ML-HSE06 with spin–orbit coupling gives the interface of In0.4375Ga0.5625As0.25Sb0.75 with InP0.125As0.875 on InP(001) an estimated band gap of InAs0.875P0.125 of 0.46 eV.
ML-HSE06 with spin–orbit coupling predicts that the interface of GaAs with Al0.75In0.25P on In0.375Ga0.625As(110) has an estimated band gap of In0.25Al0.75P of 1.9 eV.
ML-HSE06 with spin–orbit coupling predicts that the interface of Ga0.75In0.25Sb with In0.1875Al0.8125As0.25Sb0.75 on InAs(001) has an estimated band gap of In0.1875Al0.8125As0.25Sb0.75 of 1.5 eV.
ML-HSE06 with spin–orbit coupling gives the interface of Al0.0625Ga0.9375As0.5Sb0.5 with In0.625Al0.375As0.875P0.125 on InP(001) an estimated band gap of In0.625Al0.375As0.875P0.125 of 1.3 eV.
ML-HSE06 with spin–orbit coupling predicts that the interface of Sn0.03125Ge0.96875 with ZnTe0.125Se0.875 on GaAs(001) has an estimated band gap of ZnSe0.875Te0.125 of 2.1 eV.
ML-HSE06 with spin–orbit coupling gives Al0.875Ga0.125P0.6875Sb0.3125/In0.0625Al0.5625Ga0.375As0.875P0.125 on GaAs(001) an estimated band gap of In0.0625Al0.5625Ga0.375As0.875P0.125 of 2.0 eV.
ML-HSE06 with spin–orbit coupling gives the interface of InAs with In0.125Al0.875As0.1875Sb0.8125 on InP(001) an estimated band gap of In0.125Al0.875As0.1875Sb0.8125 of 1.1 eV.
ML-HSE06 with spin–orbit coupling gives the interface of Al0.625Ga0.375As0.625P0.375 with GaSb0.3125P0.6875 on GaAs(001) an estimated band gap of GaP0.6875Sb0.3125 of 1.5 eV.
ML-HSE06 with spin–orbit coupling predicts that the interface of In0.5625Ga0.4375As0.5P0.5 with In0.375Al0.625As0.4375P0.5625 on InP(001) has an estimated band gap of In0.375Al0.625As0.4375P0.5625 of 1.7 eV.
ML-HSE06 with spin–orbit coupling gives the interface of Al0.25In0.75P with Ga0.5625In0.4375As on GaAs(001) an estimated band gap of In0.4375Ga0.5625As of 0.8 eV.
ML-HSE06 with spin–orbit coupling gives the interface of Ge0.8125Si0.1875 with Si0.34375Ge0.5625Sn0.09375 on Si0.5Ge0.5(001) an estimated band gap of Si0.34375Ge0.5625Sn0.09375 of 0.6 eV.
ML-HSE06 with spin–orbit coupling gives In0.8125Al0.1875As/In0.875Ga0.125As0.8125Sb0.1875 on AlAs0.5625Sb0.4375(001) an estimated band gap of In0.875Ga0.125As0.8125Sb0.1875 of 0.17 eV.
ML-HSE06 with spin–orbit coupling predicts that Zn0.9375Mg0.0625S0.6875Te0.3125/In0.25Al0.75As0.8125Sb0.1875 on GaP(001) has an estimated band gap of In0.25Al0.75As0.8125Sb0.1875 of 1.0 eV.
ML-HSE06 with spin–orbit coupling predicts that the interface of Ga0.5625In0.4375P with GaSb0.25As0.75 on GaAs(110) has an estimated band gap of GaAs0.75Sb0.25 of 1.0 eV.
ML-HSE06 with spin–orbit coupling gives the interface of Si with Si0.59375Ge0.28125Sn0.125 on Si0.6875Ge0.3125(001) an estimated band gap of Si0.59375Ge0.28125Sn0.125 of 0.62 eV.
ML-HSE06 with spin–orbit coupling gives the interface of InP0.5625As0.4375 with In0.5625Ga0.4375As0.875P0.125 on GaAs0.125Sb0.875(001) an estimated band gap of In0.5625Ga0.4375As0.875P0.125 of 0.42 eV.
ML-HSE06 with spin–orbit coupling gives the interface of AlSb with Al0.4375In0.5625As on InP(001) an estimated band gap of In0.5625Al0.4375As of 1.3 eV.
ML-HSE06 with spin–orbit coupling gives the interface of Cd0.125Mg0.875S0.9375Se0.0625 with GaP0.3125As0.6875 on GaAs(001) an estimated band gap of GaAs0.6875P0.3125 of 1.6 eV.
ML-HSE06 with spin–orbit coupling predicts that the interface of InAs with AlAs0.125P0.1875Sb0.6875 on In0.125Al0.875Sb(001) has an estimated band gap of AlAs0.125P0.1875Sb0.6875 of 1.0 eV.
ML-HSE06 with spin–orbit coupling gives Al0.125Ga0.875Sb/AlSb on In0.75Al0.25As(001) an estimated band gap of AlSb of 1.2 eV.
ML-HSE06 with spin–orbit coupling predicts that the interface of ZnTe0.75Se0.25 with Zn0.375Hg0.625Se on ZnSe0.25Te0.75(001) has an estimated band gap of Hg0.625Zn0.375Se of 0.52 eV.
ML-HSE06 with spin–orbit coupling predicts that the interface of Ga0.875In0.125P with In0.375Ga0.625As0.625P0.375 on Zn0.4375Mg0.5625S(110) has an estimated band gap of In0.375Ga0.625As0.625P0.375 of 1.2 eV.
ML-HSE06 with spin–orbit coupling gives the interface of Al0.5Ga0.5As0.75P0.25 with In0.4375Al0.4375Ga0.125As on AlP(001) an estimated band gap of In0.4375Al0.4375Ga0.125As of 1.2 eV.
ML-HSE06 with spin–orbit coupling gives the interface of In0.125Al0.875As0.8125P0.1875 with AlP on GaP(001) an estimated band gap of AlP of 2.2 eV.